Properties predicted by machine learning

Calculations on La9N8Zr2 (No. 148) with ML-r2SCAN+rVV10 yield an estimated VBM–CBM gap of 0.0 eV. With ML-r2SCAN+rVV10 with HSE06 band edges, we obtain for a Sn vacancy in Se2Sn (No. 194) (in the growth that favours it most) (remark: further charges may be stable) an E_form (E_F at midgap) of 1.6 eV.